Estimates, from a fitted model

# ML-estimated bandgap [electron volts]; ML-estimated bulk modulus [GPa]; ML-estimated melting point [K]; ML-estimated Young's modulus [GPa]; ML-estimated thermal conductivity k [W/(m K)]
CdP₂Zn₂ [Cmc2₁], 1.17 69 1177 84 2.06
Mn₀.₉₅Ag₀.₀₅O, 3.57 150 1881 137 5.6
La2ScSbO6, 3.16 120 1871 124 1.48
FeH2, 2.41 120 897 178 21.1
Tl2Bi3S7I, 1.20 31 931 38.4 0.52
K1.92Rb0.08Cd2Te3, 2.08 20 1013 25.4 0.59
Cs₅Sr₆Mn₆ClO₂₁, 1.73 60 1485 74 1.24
Ta₂H₁₅N₆Br₆.₅₈Cl₀.₄₂, 2.90 15 547 20.7 1.17
Ag₃SBr₀.₈₁I₀.₁₉, 1.07 44 884 28.6 0.244
Gd3TaO7, 4.52 140 2427 195 1.22
Ge0.94Si0.06Te [Fm-3m], 0.56 40 879 66 1.88
EuAg2GeSe4, 1.76 40 1098 39.5 0.56
RbHo₂Na₃Te₅, 1.79 25 1324 36.9 0.87
CdPAg, 0.51 79 1046 81 1.64
TeS₂Cl₆F₈, 3.70 9 272 10.8 0.83
RbGdZnO₃, 4.45 80 1681 97 2.02
Ba₂PtO₃, 1.18 100 1993 119 2.45
RbP₂I₃O₁₃, 4.02 31 753 50 1.22
Rb2ZrBr6, 3.41 13 1013 18.1 0.58
Cs₂SCl₆, 2.74 13 765 17.8 0.67
Ga₀.₇₅B₀.₂₅CuO₂ [R3̄m], 2.53 160 1482 134 2.51
Tl₄SrSe₃, 1.07 29 1052 37.3 0.65
SiAg2S3, 2.77 54 1025 43.1 0.274
PtSeS, 0.85 50 1238 78 15.4